Properties predicted by machine learning for known or invented materials (not calculations)

compound & method & remark & result \\
\hline
K0.5Ag0.5Nb0.5Sb0.5O3/BiY0.5Al0.5O3 heterostructure, (001) orientation, at the in-plane lattice constant of SrTiO3 & an ML model of a dielectric-dependent hybrid+SOC & this method failed a lab check & electron barrier from K0.5Ag0.5Nb0.5Sb0.5O3 into BiAl0.5Y0.5O3 -0.1 eV \\
YInO3/PbSn0.75Hf0.25O3 heterostructure, (001) orientation, at the in-plane lattice constant of KTa0.25Nb0.75O3 & an ML model of a dielectric-dependent hybrid+SOC & this method failed a lab check & electron barrier from YInO3 into PbHf0.25Sn0.75O3 -1.1 eV \\